Calculated results with some random noise added

[approximate HSE06] monoclinic HfO2, carbon in place of one oxygen atom paired with lutetium replacing a hafnium atom: stabilization energy of the pair in C_O(+1) + Lu_Hf(-1) → C_O–Lu_Hf(0) = 0.77 eV
[approximate HSE06] silicon, F_i defect immediately neighbouring one F atom in an interstitial position: Fermi-level-dependent binding energy at the conduction band's bottom = 0.73 eV
[approximate HSE06] bixbyite In2O3 (space group Ia-3), complex of the C-on-O substitution and a single F atom replacing O at nearest-neighbour separation: binding energy with pair and constituents neutral = 0.06 eV
[approximate HSE06] wurtzite GaN, Be atom at an interstitial site beside an Al_Ga substitution: binding energy with pair and constituents neutral = 0.19 eV
[approximate HSE06] 4H-SiC, Ga occupying one Si site directly beside a single Si vacancy (remark: Ga_Si–v_Si(-1) can rearrange into a lower defect; Ga_Si–v_Si can rearrange into a lower defect; v_Si can rearrange into a lower defect): fixed-charge binding energy (q = -1) = -0.27 eV
[approximate HSE06] wurtzite ZnO, In-on-Zn substitution immediately neighbouring the Ag_Zn substitutional defect: binding energy when E_F lies at the valence band's top = -0.02 eV
[approximate HSE06] tetragonal SrTiO3, nearest-neighbour configuration of a vacancy left by a missing O atom and an empty Sr lattice site (remark: sensitive to the host's soft mode; the perfect host can distort, which the reference lacks; the host may rearrange around v_O–v_Sr(+2); the host may rearrange around v_Sr(0)): fixed-charge binding energy (q = +2) = 0.64 eV
[approximate HSE06] theta-Al2O3, nearest-neighbor pair of a H_i interstitial and a vacancy on the Al site (remark: v_Al(+2) can rearrange into a lower defect; the host may rearrange around v_Al(+2)): binding energy evaluated at the valence band's top = 0.12 eV
[approximate HSE06] α-quartz SiO2, B replacing a Si atom next to Hf on the Si site: binding energy, neutral complex from neutral partners = 0.74 eV
[approximate HSE06] wurtzite AlN, complex of C substituting for N and Mg at an Al site: pair binding energy at total charge -1 = -0.26 eV
[approximate HSE06] rutile SnO2, Nb_Sn-V_Sn complex (remark: Nb_Sn–v_Sn can rearrange into a lower defect; v_Sn(-4) may not be converged; v_Sn can rearrange into a lower defect): association energy for Nb_Sn(+1) + v_Sn(-4) → Nb_Sn–v_Sn(-3) = 3.21 eV
[approximate HSE06] wurtzite BeO (space group P63mc), V_O-V_O pair (remark: v_O–v_O(-4) may not be converged; some electrons of v_O(-4) may be the host's own; v_O(-4) has rearranged away from the named sites; v_O(-4) may not be converged; the host may rearrange around v_O(-4)): binding energy (Fermi level at the conduction band's bottom) = -2.33 eV